* InGa3P4 [P-43m], Mg on Ga's site, in the growth that favours it most: ML-r2SCAN with HSE06 band edges (remark: further charges may be stable) defect formation energy with EF halfway between the VBM and CBM 0.22 eV
* Bi3O4I [Pna2_1], substitutional Sb on the Bi site, in the growth that favours it most: ML-r2SCAN with HSE06 band edges (remark: further charges may be stable) defect formation energy with EF halfway between the VBM and CBM 0.31 eV
* lithium thiogermanate (Li4GeS4) [Cmcm], vacant Ge site, in the growth that favours it most: ML-r2SCAN with HSE06 band edges (remark: further charges may be stable) defect formation energy with EF halfway between the VBM and CBM 2.24 eV
* Ga2GeO5 [Cmcm], substitutional N on the O site, in the growth that favours it most: ML-r2SCAN with HSE06 band edges (remark: further charges may be stable) defect formation energy with EF halfway between the VBM and CBM 2.45 eV
* Al4CdP4S [R3m], vacant Al site, in the growth that favours it most: ML-r2SCAN with HSE06 band edges (remark: further charges may be stable) defect formation energy with EF halfway between the VBM and CBM 3.33 eV
* HgCd2SeS2 [Cmc21], Cr on Hg's site, in the growth that favours it most: ML-r2SCAN+rVV10 with HSE06 band edges (remark: further charges may be stable) defect formation energy with EF halfway between the VBM and CBM 1.02 eV
* Ge4(P2S6)3 [C2], S vacancy, in the growth that favours it most: ML-r2SCAN+rVV10 with HSE06 band edges (remark: further charges may be stable) defect formation energy with EF halfway between the VBM and CBM 0.55 eV
* Cu2B2TeSe3 [C2], vacant Se site, in the growth that favours it most: ML-r2SCAN with HSE06 band edges (remark: further charges may be stable) defect formation energy with EF halfway between the VBM and CBM 2.24 eV
* Mg3Zn2Sn3Ge2As10 [P21/c], Sb on Sn's site: an ML model of the study of a defect (r2SCAN, against HSE06's band edges) (remark: further charges may be stable) defect formation energy E_f (EF at midgap, most favorable chemical potentials) 0.65 eV
* Cd7HgTe8 [F-43m], Ag on Cd's site, in the growth that favours it most: ML-r2SCAN+rVV10 with HSE06 band edges (remark: further charges may be stable) defect formation energy with EF halfway between the VBM and CBM 0.30 eV
* ordered Sn0.125Ge0.875Te [R3m], interstitial F: an ML model of the study of a defect (r2SCAN+rVV10, against HSE06's band edges) (remark: further charges may be stable) defect formation energy E_f (EF at midgap, most favorable chemical potentials) 0.73 eV
* Ti4Y2O11 [C2/c], O interstitial, in the growth that favours it most: ML-r2SCAN with HSE06 band edges (remark: further charges may be stable) defect formation energy with EF halfway between the VBM and CBM 2.19 eV
* germanium disulfide (GeS2) [P2_1/c], substitutional Si on the S site, in the growth that favours it most: ML-r2SCAN+rVV10 with HSE06 band edges (remark: further charges may be stable) defect formation energy with EF halfway between the VBM and CBM 2.33 eV
* In7AsP6 [R3], interstitial Ag: an ML model of the study of a defect (r2SCAN+rVV10, against HSE06's band edges) (remark: further charges may be stable) defect formation energy E_f (EF at midgap, most favorable chemical potentials) 1.24 eV
* Ca3WO6 [R-3], Li on Ca's site, in the growth that favours it most: ML-r2SCAN with HSE06 band edges (remark: further charges may be stable) defect formation energy with EF halfway between the VBM and CBM 0.74 eV
* HgZnSeS [C2/m], S-on-Se antisite defect, in the growth that favours it most: ML-r2SCAN+rVV10 with HSE06 band edges (remark: further charges may be stable) defect formation energy with EF halfway between the VBM and CBM -0.04 eV
* ZnCu2SiTe2S2 [C2], interstitial Cl, in the growth that favours it most: ML-r2SCAN with HSE06 band edges (remark: further charges may be stable) defect formation energy with EF halfway between the VBM and CBM 2.81 eV
* strontium hafnate (SrHfO3) [Pm-3m], O interstitial, in the growth that favours it most: ML-r2SCAN with HSE06 band edges (remark: further charges may be stable) defect formation energy with EF halfway between the VBM and CBM 1.12 eV
* Sr5GeSb2 [P-43n], substitutional Pm on the Sr site: an ML model of the study of a defect (r2SCAN+rVV10, against HSE06's band edges) (remark: further charges may be stable) defect formation energy E_f (EF at midgap, most favorable chemical potentials) 0.16 eV
* C-type terbium(III) oxide, vacant Tb site, in the growth that favours it most: ML-r2SCAN with HSE06 band edges (remark: further charges may be stable) defect formation energy with EF halfway between the VBM and CBM 2.59 eV
* La6Ge3Se14 [P3], Ge-on-La antisite defect, in the growth that favours it most: ML-r2SCAN with HSE06 band edges (remark: further charges may be stable) defect formation energy with EF halfway between the VBM and CBM 0.66 eV
* Cu2B2SeS3 [C2], substitutional Pm on the Cu site, in the growth that favours it most: ML-r2SCAN with HSE06 band edges (remark: further charges may be stable) defect formation energy with EF halfway between the VBM and CBM 5.22 eV
* ordered Sr0.5Ca0.5As [P-62m], interstitial F, in the growth that favours it most: ML-r2SCAN+rVV10 with HSE06 band edges (remark: further charges may be stable) defect formation energy with EF halfway between the VBM and CBM 0.84 eV
* RhIn3S6 [Fdd2], vacant S site, in the growth that favours it most: ML-r2SCAN+rVV10 with HSE06 band edges (remark: further charges may be stable) defect formation energy with EF halfway between the VBM and CBM 1.19 eV